Surrogate-model predictions

formula & symmetry & case & method & result \\
\hline
ZrO2 & P21/c & vacancy-mediated Ca diffusion, monoclinic, on Zr's site, paired with a vacancy of Zr, charge -6 & estimated r2SCAN & long-range migration barrier 2.5 eV \\
4H-SiC & - & interstitial Zr atoms carrying total charge +1 & ML-HSE06 & migration enthalpy 2.37 eV \\
BAs & - & +1 state of Lu_B bound to a nearest-neighbour B vacancy, zinc-blende & ML-r2SCAN & activation energy for migration 3.92 eV \\
La2O3 & P-3m1 & interstitial Re in the +3 charge state, hexagonal & ML-predicted HSE06 & hopping barrier for long-range diffusion 1.86 eV \\
CaF2 & - & Ta on Ca moving with a neighbouring V_Ca carrying total charge +1, fluorite-type & ML-estimated r2SCAN & kinetic barrier to long-range diffusion 3.06 eV \\
SiO2 & P3221 & As migration by the vacancy mechanism, α-quartz, on O's site, paired with a vacancy of O, charge -1 & surrogate r2SCAN & hopping barrier for long-range diffusion 4.59 eV \\
GeO2 & P42/mnm & interstitial Pd diffusion, rutile, charge +2 & surrogate HSE06 & migration energy 0.95 eV \\
ZnTe & F-43m & vacancy-mediated Ge diffusion, zinc-blende, on Zn's site, paired with a vacancy of Zn, charge 0 & ML-HSE06 & migration enthalpy 1.82 eV \\
GaSb & - & +1 state of interstitial Nb atoms, zinc-blende & ML-estimated r2SCAN & energy barrier for diffusion (excluding formation) 1.24 eV \\
diamond & - & interstitial Zn atom with charge 0 & surrogate HSE06 & kinetic barrier to long-range diffusion 1.71 eV \\
ZnS & - & W_i(+2), zinc-blende & ML-predicted HSE06 & diffusion barrier 1.22 eV \\
Si & Fd-3m & migration of interstitial indium, diamond-cubic, charge +3 & surrogate HSE06 & rate-limiting migration barrier 1.44 eV \\
In2O3 & Ia-3 & In-site Na with an adjacent In vacancy in charge state -5, bixbyite & estimated HSE06 & migration energy 1.9 eV \\
ZnO & P63mc & Ru in interstitial configuration in charge state +3, wurtzite & ML-r2SCAN & activation energy for migration 1.2 eV \\
BN & F-43m & I migration by the interstitial mechanism, zinc-blende, charge +1 & ML-HSE06 & long-range migration barrier 3.04 eV \\
ZrN & - & Zn_Zr–V_Zr pair, rock-salt & ML-r2SCAN & migration barrier 3.39 eV \\
MgO & - & Se_i carrying total charge +2, rock-salt & estimated r2SCAN & rate-limiting migration barrier 2.03 eV \\
SnO2 & - & interstitial W atom in the +4 charge state, rutile & ML-HSE06 & activation energy for migration 1.62 eV \\
Al2O3 & R-3c & Ba_Al with a neighbouring V_Al carrying total charge -4, corundum & estimated HSE06 & long-range migration barrier 2.72 eV \\
hafnon, HfSiO4 & - & mobile interstitial As carrying total charge +1 & estimated HSE06 & migration barrier 0.73 eV \\
CdTe & - & interstitially diffusing N in the +1 charge state, zinc-blende & estimated r2SCAN & long-range migration barrier 0.88 eV \\
HfO2 & P21/c & interstitial Fe diffusion, monoclinic, charge 0 & estimated HSE06 & migration barrier 2.35 eV \\
ZnSe & F-43m & Ta_i in the +5 charge state, zinc-blende & surrogate r2SCAN & migration enthalpy 1.79 eV \\
bixbyite Y2O3 & - & P interstitial with charge +3 & surrogate r2SCAN & diffusion barrier 1.84 eV \\
LaAlO3 & R-3c & W_int [+6], rhombohedral & ML-HSE06 & migration energy 3.45 eV \\
wurtzite BeO & - & Y_Be-V_Be pair carrying total charge -1 & surrogate HSE06 & migration energy 2.43 eV \\
zinc-blende indium monophosphide & - & interstitial vanadium diffusion, 2+ charge state & ML-estimated r2SCAN & migration barrier 1.34 eV \\
NiSi & Pnma & vacancy-mediated I diffusion, orthorhombic, on Ni's site, paired with a vacancy of Ni & ML-r2SCAN & energy barrier for diffusion (excluding formation) 2.36 eV \\
fluorite-type NiSi2 & - & N_Si + V_Si complex & estimated r2SCAN & hopping barrier for long-range diffusion 1.77 eV \\
Sc2O3 & Ia-3 & Zr migration by the interstitial mechanism, bixbyite, charge +4 & ML-estimated r2SCAN & rate-limiting migration barrier 2.32 eV \\
Co & - & Se(Co) diffusing via V(Co), hcp & estimated r2SCAN & diffusion barrier 0.85 eV \\
ZrSiO4 & I41/amd & C migration by the vacancy mechanism, zircon-type, on O's site, paired with a vacancy of O, charge +2 & surrogate r2SCAN & energy barrier for diffusion (excluding formation) 2.25 eV \\